# Output of a DFT surrogate for real and hypothetical materials (not simulated directly)

We ran ML-r²SCAN+U on Cr1 O5 V1 [Pnma, orthorhombic] (at 300 K) and found that its lattice thermal diffusivity is 1.9 mm²/s. When Cr3 Ir3 Ni2 Pt1 [I4/mmm, tetragonal] is calculated with ML-r²SCAN, the spectral reflectance R(λ) at 550 nm is 65 %.